A fitted model's guesses for materials that may not exist

Calculations on a-Ti₀.₄Ta₀.₂₄La₀.₂Hf₀.₁₆O₂.₀₂ with ML-r2SCAN+rVV10 (remark: a learned potential made the glass) yield a mean coordination of the cations of 6.20.